A fitted model's guesses for possibly hypothetical materials

Formula  Symmetry  System  Method  Remark  Result
single-layer SnS2/RuAl(110) interface  -  -  ML-r2SCAN+rVV10 with HSE06 band edges  this method failed a lab check  n-type barrier height 0.77 eV
LaLuO3/BaZrO3 on Ba0.5Sr0.5Hf0.5Sn0.5O3(001)  -  -  an ML model of a dielectric-dependent hybrid with spin–orbit coupling  this method failed a lab check  valence band discontinuity ΔE_v (positive if higher in LaLuO3) 0.72 eV
film of TiW(100) [bcc (100)] on WSe2(0001)  -  -  ML-r2SCAN+rVV10  this method failed a lab check  work of separation per unit area 1.21 J/m^2
elemental antimony (Sb)  R-3m  single titanium impurity atom  ML-r2SCAN+rVV10  -  solution enthalpy referenced to the pure solute element 0.70 eV
Y4Sc6Sb3P6  Pmm2  -  ML-r²SCAN  -  elastic shear modulus 58 GPa
Y2Pt4Al3  Cmce  (100) surface  ML-RPBE  -  ΔE_OOH* (RPBE) 1.92 eV
GeVO4  I41md  -  ML-r2SCAN+U and HSE06  -  static dielectric constant 44.7
DyAgO2  P-421m  -  ML-r²SCAN  -  average LTC at 300 K excluding isotope scattering, from r2SCAN Boltzmann transport calculations 4.3 W m-1 K-1
(001)-oriented As2Se surface  C2/m  -  ML-RPBE  -  ΔE_O (RPBE) 1.43 eV
melt-quenched amorphous Ta–Si–Sc–O (16.2 at.% Ta, 11.2 at.% Si, 3.8 at.% Sc and 68.8 at.% O)  -  -  an ML model of a learned potential  -  mass density 4.95 g/cc
PtBe4Zn  F-43m  -  ML-r²SCAN  -  Drude plasma frequency 3.65 eV
crystalline PtCr on amorphous SiO2  -  -  ML-r²SCAN  a learned potential made the glass  unrelaxed work of separation 1.31 J/m^2
YbPd(110)/NaI(100)  -  -  ML-r2SCAN+rVV10 with HSE06 band edges  this method failed a lab check  n-type barrier height 0.96 eV
amorphous Bi66Hf18V16 oxide  -  -  ML-r2SCAN+rVV10  a learned potential made the glass  formation energy E_f -2.08 eV per atom
(001)-oriented Cr2GeS4 surface  Pnma  from the bulk band edges  ML-r²SCAN  -  ionization potential (IP) 5.40 eV
LaAl3Ge3  R-3  (11-26) surface  ML-r²SCAN  -  surface formation energy 0.78 J/m^2
Y7Ga16Bi  P6/mmm  (20-21) surface  ML-r²SCAN  -  workfunction 4.02 eV
Zr2Ir3In  P63/mmc  -  ML-r²SCAN  -  predicted band gap 0.00 eV
Pm-3m NiAl(110) on I-42d CuAlS2(101)  -  -  ML-r2SCAN+rVV10 with HSE06 band edges  this method failed a lab check  n-type barrier height 1.71 eV
Co(0001)/CdF2(110)  -  -  ML-r2SCAN+rVV10  this method failed a lab check  interface separation energy 1.23 J/m^2
Mo2Ag5  C2/m  -  ML-r²SCAN  -  bulk elastic modulus 130 GPa
Pb2BaO4  P42/mbc  -  ML-r²SCAN  -  static dielectric constant 17.9
Cs3NbGe3N22  P1  -  ML-r²SCAN  without LO-TO splitting  highest Γ-point phonon frequency 2046 cm^-1
(111)-oriented Ba4Mg3Ag surface  P4/mmm  -  ML-r²SCAN  -  surface formation energy 0.47 J/m^2